# Predictions of a model fitted to DFT for known or invented materials

* AlSi2AsTe6(01-12) [R3, #146]: ML-r²SCAN ionization energy 5.27 eV
* Sc4Au3AgO8 [P6_3/mmc, #194]: ML-r²SCAN bulk modulus 145 GPa